Surrogate-model predictions

crystal & functional & remark & interfacial work of separation [J/m²] \\
\hline
film of Pt (111) on scheelite-structured PbWO4 (001) & ML-estimated r2SCAN+rVV10 & this method failed a lab check: a work of adhesion's change between two substrates & 0.77 \\
I4/mcm Ta2Ni (110)/P6_3/mmc Na3As (10-10) interface & ML-estimated r2SCAN+rVV10 & this method failed a lab check: work of separation & 1.81 \\
Fm-3m LaH2 (111)/P6_3/mmc Ta2GaC (0001) interface & ML-estimated r2SCAN+rVV10 & - & 2.43 \\
Pnnm CrB4 (001)/I4/mmm Bi2O2Te (112) interface & ML-estimated r2SCAN+rVV10 & this method failed a lab check: work of separation & 1.34 \\
P6_3/mcm Zr5Si3 (10-10)/Cmcm ZrSi (010) interface & ML-estimated r2SCAN+rVV10 & - & 3.46 \\
P2_13 CoSi (110)/P4/mmm PdHg (110) interface & ML-estimated r2SCAN+rVV10 & - & 2.39 \\
P6_3/mmc Nb2AlC (0001)/P6_3/mmc NiAs (10-11) interface & ML-estimated r2SCAN+rVV10 & - & 4.35 \\
F-43m TmNiSb(110) on P-3m1 PtS2(0001) & ML-estimated r2SCAN+rVV10 & - & 1.37 \\